Predictions of a model fitted to DFT for possibly hypothetical materials:

Rb3Fe2Br9 [Immm] by ML-r2SCAN+U+rVV10 => highest long-wavelength LO phonon frequency ωLO 271 1/cm